Calculated results with some random noise added

| Crystal | Space group | System | Method | Remark | Result |
|---|---|---|---|---|---|
| 2H-MoS2 | P63/mmc | C on S's site next to Ti on Mo's site | approximate HSE06 | - | transition level above valence band (0/-1) 0.24 eV |
| bixbyite In2O3 | - | Ga at a site normally held by In in the first coordination shell of Ga occupying one In site | approximate HSE06 | - | charge-conserving binding energy for Ga_In(0) + Ga_In(0) → Ga_In–Ga_In(0) -0.03 eV |
| crystalline InGaZnO4, with Ga and Zn ordered in rows | - | tin in place of one gallium atom paired with the indium vacancy | approximate HSE06 | Sn_Ga–v_In(-2) can rearrange into a lower defect; Sn_Ga–v_In can rearrange into a lower defect | association energy for Sn_Ga(+1) + v_In(-3) → Sn_Ga–v_In(-2) 1.23 eV |
| HfZrO4 | Pc | La_Hf-Ta_Hf complex, an ordered alloy | approximate HSE06 | - | charge-conserving binding energy for La_Hf(-1) + Ta_Hf(0) → La_Hf–Ta_Hf(-1) 0.36 eV |
| α-Al2O3 | - | Si occupying one Al site in the first coordination shell of substitutional Ge on the Al site | approximate HSE06 | - | binding energy, neutral complex from neutral partners 3.57 eV |
| monoclinic HfO2 | - | C at a site normally held by O as a nearest neighbour of the Sn-on-Hf substitution | approximate HSE06 | some electrons of C_O–Sn_Hf(-4) may be the host's own | depth of the -2/-4 level below the CBM -0.2 eV |
| TiSi2 | Fddd | Cr on Ti moving with a neighbouring V_Ti, C54 | approximate r2SCAN | - | rate-limiting migration barrier (along [0 1 1]) 4.05 eV |
| BN | - | As in interstitial configuration [-1], zinc-blende | approximate r2SCAN | - | activation energy for migration (in all three dimensions) 6.36 eV |
| alpha-quartz SiO2 | P3221 | substitutional As on the Si sublattice next to Sn on the Si site | approximate HSE06 | the host may rearrange around As_Si–Sn_Si(-1) | transition level for +1/-1 relative to the VBM 3.81 eV |
| MgO | Fm-3m | complex of aluminum substituting for magnesium and a hydrogen interstitial | approximate HSE06 | - | fixed-charge binding energy for Al_Mg(+1) + H_i(-1) → Al_Mg–H_i(0) 0.89 eV |
| wurtzite GaN | P63mc | F_N-V_Ga complex | approximate HSE06 | - | charge-conserving binding energy for F_N(+2) + v_Ga(0) → F_N–v_Ga(+2) 2.15 eV |
| zircon-type HfSiO4 | - | complex of La on the Hf sublattice and one Si atom in place of a host Hf atom at nearest-neighbour separation | approximate HSE06 | - | binding energy with the Fermi level at the conduction band's bottom -0.47 eV |